# ML estimates (not simulated directly)

Calculations on Zr2NiAsP (P3) with ML-r2SCAN, quasi-harmonic to first order yield a mean linear thermal expansion coefficient at 300 K from r2SCAN of 8.8 ×10⁻⁶ K⁻¹. With ML-r2SCAN+rVV10, quasi-harmonic to first order, we obtain for Au3Y2Sb (Pmm2) a mean linear thermal expansion coefficient at 300 K from r2SCAN of 13.0 ×10⁻⁶ K⁻¹. Calculations on Mn4MgY7N16 (P-1) with ML-r2SCAN, quasi-harmonic to first order yield a mean linear thermal expansion coefficient at 300 K from r2SCAN of 7.5 ×10⁻⁶ K⁻¹. Calculations on AuPdCa3 (P21/c) with ML-r2SCAN, quasi-harmonic to first order yield a mean linear thermal expansion coefficient at 300 K from r2SCAN of 16.0 ×10⁻⁶ K⁻¹. Calculations on lanthanum gallate (LaGaO3) (Pnma) with ML-r2SCAN+rVV10, quasi-harmonic to first order yield a mean linear thermal expansion coefficient at 300 K from r2SCAN of 8.6 ×10⁻⁶ K⁻¹. Calculations on Zr2HfGe (P42/n) with ML-DFT (r2SCAN) yield a mean linear CTE at 300 K of 8.0 ×10⁻⁶ K⁻¹. Calculations on TaRu3 (P-6m2) with ML-r2SCAN, quasi-harmonic to first order yield a mean linear thermal expansion coefficient at 300 K from r2SCAN of 7.2 ×10⁻⁶ K⁻¹. Calculations on SiB24C (I-4) with ML-r2SCAN, quasi-harmonic to first order yield a mean linear thermal expansion coefficient at 300 K from r2SCAN of 2.8 ×10⁻⁶ K⁻¹. Calculations on Al3Pd2RhHf3 (P-62m) with ML-DFT (r2SCAN) yield a mean linear CTE at 300 K of 9.0 ×10⁻⁶ K⁻¹. With ML-r2SCAN+rVV10, quasi-harmonic to first order, we obtain for Zr2O9N2 (C2/m) a mean linear thermal expansion coefficient at 300 K from r2SCAN of 15.6 ×10⁻⁶ K⁻¹. With ML-DFT (r2SCAN), we obtain for InSi4Ge4Ir3 (P2/m) a mean linear CTE at 300 K of 8.0 ×10⁻⁶ K⁻¹. Calculations on Ir2GdC2 (P4/mbm) with ML-r2SCAN, quasi-harmonic to first order yield a mean linear thermal expansion coefficient at 300 K from r2SCAN of 7.2 ×10⁻⁶ K⁻¹.